Estimated by a model fitted to DFT

| crystal | method | remark | result |
|---|---|---|---|
| P2$_{1}$/m Ta$_{2}$Se$_{3}$ (10$\bar{1}$) deposited on I4/mmm Gd$_{2}$BiO$_{2}$ (101) | surrogate r2SCAN+rVV10 | - | work of interfacial separation 0.72 J/m² |
| P$\bar{1}$ In$_{4}$Sn$_{3}$O$_{12}$ (01$\bar{1}$) deposited on Fm$\bar{3}$m Ar (111) | surrogate r2SCAN+rVV10 | - | work of interfacial separation 0.19 J/m² |
| rutile-type GeO$_{2}$ (100)/Nb (110) interface | surrogate r2SCAN+rVV10 | this method failed a lab check: a work of adhesion's change between two substrates | work of separation (WoS) 3.64 J/m² |
| P$\bar{4}$3m Cu$_{3}$TaS$_{4}$ (110) deposited on F$\bar{4}$3m TmNiSb (110) | surrogate r2SCAN+rVV10 | - | work of interfacial separation 1.43 J/m² |